Estimates for ideal, clean interfaces

ML-r²SCAN+rVV10 gives a film of Ce(001) on C40-type VSi2(0001) (remark: this method has passed no lab check, and failed one on pairs that react) a work of separation (WoS) of 3 J/m^2. ML-r²SCAN+rVV10 gives the Heusler Co2FeSi(111)/cubic GaP(111)B interface (remark: this method failed a lab check: work of separation) a work of interfacial separation of 3.9 J/m^2. ML-r²SCAN+rVV10 gives Pnnm OsSb2(110) on R-3m Ba2PCl(10-14) a work of interfacial separation of 0.9 J/m^2. ML-r²SCAN+rVV10 predicts that the cubic AlAs(100)/tetragonal BaTiO3(100) interface has a work of interfacial separation of 1.8 J/m^2. ML-r²SCAN+rVV10 gives the tetragonal TiAl3(101)/trigonal AgScSe2(10-12) interface (remark: this method failed a lab check: work of separation) a work of interfacial separation of 1.7 J/m^2. ML-r²SCAN+rVV10 gives Pm-3m YMg(100) on P4/mmm MnIr(101) a work of interfacial separation of 3.1 J/m^2. ML-r²SCAN+rVV10 gives the orthorhombic SrSnO3(001)/cubic Na2Se(110) interface a work of interfacial separation of 1 J/m^2. ML-r²SCAN+rVV10 predicts that the fcc Ag(111)/monoclinic SrAl4O7(001) interface (remark: this method failed a lab check: work of separation) has a work of interfacial separation of 1 J/m^2.